Surrogate-model predictions

Task: estimate the ML-predicted r²SCAN+rVV10 result for Pm-3m CoGa(110) on P21/m ZrTe3(10-1).
Answer: work of interfacial separation 1.3 J m⁻²

Q: What does ML-predicted r²SCAN+rVV10 give for W(110) on TiSi2(010) (C54 structure) (remark: this method has passed no lab check, and failed one on pairs that react)?
A: The work of separation (WoS) is 4.4 J m⁻².

Task: estimate the ML-predicted r²SCAN+rVV10 result for Na(110) on BeO(112̄0) (wurtzite type) (remark: this method failed a lab check: a work of adhesion's change between two substrates).
Answer: work of separation (WoS) 0.4 J m⁻²

Task: estimate the ML-predicted r²SCAN+rVV10 result for F-43m CuI(110) on P42/nmc HfO2(001).
Answer: work of interfacial separation 0.2 J m⁻²

Task: estimate the ML-predicted r²SCAN+rVV10 result for P-6m2 MoC(10-11) on Pmn21 Cu3AsS4(010) (remark: this method failed a lab check: work of separation).
Answer: work of interfacial separation 2.9 J m⁻²

Q: What does ML-predicted r²SCAN+rVV10 give for LaSn₃(100) on top of SnO(001) (remark: this method failed a lab check: work of separation)?
A: The work of interfacial separation is 0.7 J m⁻².

Task: estimate the ML-predicted r²SCAN+rVV10 result for Hf(0001) on ZrO₂(001) (baddeleyite structure) (remark: this method failed a lab check: a work of adhesion's change between two substrates).
Answer: work of separation (WoS) 2.8 J m⁻²

Task: estimate the ML-predicted r²SCAN+rVV10 result for Sn(101) on top of TiAl₃(001).
Answer: work of interfacial separation 2.4 J m⁻²

Task: estimate the ML-predicted r²SCAN+rVV10 result for TiRu(111) on top of tetragonal PbTiO₃(100) (remark: this method failed a lab check: work of separation).
Answer: work of interfacial separation 2.7 J m⁻²

Task: estimate the ML-predicted r²SCAN+rVV10 result for ScAl₃(100) on top of Si(100) (remark: this method failed a lab check: work of separation).
Answer: work of interfacial separation 2.2 J m⁻²

Task: estimate the ML-predicted r²SCAN+rVV10 result for CoSn₂(101) on top of TeO₃(011̄2) (remark: this method failed a lab check: work of separation).
Answer: work of interfacial separation 2.5 J m⁻²

Task: estimate the ML-predicted r²SCAN+rVV10 result for Zn(0001) on top of GaP(111)B (remark: this method failed a lab check: work of separation).
Answer: work of interfacial separation 1.5 J m⁻²

Q: What does ML-predicted r²SCAN+rVV10 give for W₂C(101) on top of Ca(111)?
A: The work of interfacial separation is 2.7 J m⁻².

Q: What does ML-predicted r²SCAN+rVV10 give for Pm-3m ZrRu(111) on P-3m1 AgScSe2(10-12) (remark: this method failed a lab check: work of separation)?
A: The work of interfacial separation is 2.4 J m⁻².

Q: What does ML-predicted r²SCAN+rVV10 give for CuAu(101) on ZrSi(210) (FeB type) (remark: this method has passed no lab check, and failed one on pairs that react)?
A: The work of separation (WoS) is 2.8 J m⁻².

Task: estimate the ML-predicted r²SCAN+rVV10 result for ZrSi(010) on top of Cs₂O(0001) (remark: this method failed a lab check: work of separation).
Answer: work of interfacial separation 0.6 J m⁻²

Task: estimate the ML-predicted r²SCAN+rVV10 result for P42/mnm SnO2(110) on F-43m ScNiBi(110).
Answer: work of interfacial separation 1.7 J m⁻²

Task: estimate the ML-predicted r²SCAN+rVV10 result for P63/mmc Ti3Al(10-10) on R-3m GeSb2Te4(0001) (remark: this method failed a lab check: work of separation).
Answer: work of interfacial separation 2.1 J m⁻²

Q: What does ML-predicted r²SCAN+rVV10 give for LiTl(110) on top of PtCoO₂(011̄2)?
A: The work of interfacial separation is 2.3 J m⁻².

Q: What does ML-predicted r²SCAN+rVV10 give for Sc₅Si₃(101̄0) on top of Ga₂AsP(100) [zincblende (110)] (remark: this method failed a lab check: work of separation)?
A: The work of interfacial separation is 2.3 J m⁻².

Task: estimate the ML-predicted r²SCAN+rVV10 result for Re(0001) on top of Ca₄Bi₂O(001) (remark: this method failed a lab check: work of separation).
Answer: work of interfacial separation 1.6 J m⁻²

Task: estimate the ML-predicted r²SCAN+rVV10 result for MgAl₂C₂(101̄1) on top of As₂Te₃(201).
Answer: work of interfacial separation 0.6 J m⁻²

Task: estimate the ML-predicted r²SCAN+rVV10 result for Pt(001) on WO₂(111) (tugarinovite type) (remark: this method has passed no lab check, and failed one on pairs that react).
Answer: work of separation (WoS) 2.2 J m⁻²

Task: estimate the ML-predicted r²SCAN+rVV10 result for P6/mmm LaCu2(10-10) on Cmce Ga(100).
Answer: work of interfacial separation 2.6 J m⁻²